Machine-learning estimates for known or invented materials (not first-principles results).

ML-r2SCAN+rVV10 gives amorphous Si81Zr10Al6B3 oxide (remark: a learned potential made the glass) an average cation coordination of 4.08.

ML-r2SCAN+rVV10 with HSE06 band edges predicts that a hexagonal AlB2 (0001) contact to trigonal GaPO4 (0001) (remark: this method failed a lab check) has a p-type barrier height of 4.97 eV.

ML-r2SCAN+rVV10 predicts that CsCu2BrCl2 [P2_1/m, no. 11] has a F_vib(600 K) of -233 meV atom⁻¹.

ML-r2SCAN+rVV10 predicts that InMo3Se3 [P-3, no. 147] has a cohesive energy Ec of 4.58 eV/atom.